| compound | symmetry | system | theory | remark | result |
|---|---|---|---|---|---|
| dizinc stannate | Imma | Cl atom occupying an O lattice site, at the chemical potential limit most favorable to the defect | ML-r²SCAN with HSE06 band edges | further charges may be stable | formation energy (E_F = E_g/2) 0.3 eV |
| Mn3Co2Ir6Pt7 | P4/mmm | - | ML-DFT (r2SCAN) | - | plasma energy ħω_p 4.2 eV |